Estimates, from a fitted model

Columns: ML-estimated fundamental gap [eV]; ML-estimated Debye temperature [K]; ML-estimated indentation hardness [HV]
NbCuO<sub>2</sub> 1.19 398 626
InP0.73Sb0.27 0.86 264 409
SnIn3SbTe7 (P-3m1) 0.70 161 104
KS6Ge2Ga 3.21 252 334
Sr<sub>0.1</sub>Cd<sub>0.9</sub>O 2.65 330 466
Sr<sub>3</sub>N<sub>0.92</sub>O<sub>0.06</sub>Sb<sub>0.95</sub>Ir<sub>0.05</sub> 1.12 287 367
Ni<sub>2</sub>MoSeO<sub>7</sub> 2.71 387 550
Ba2SrTe0.06W0.94O6 3.54 309 611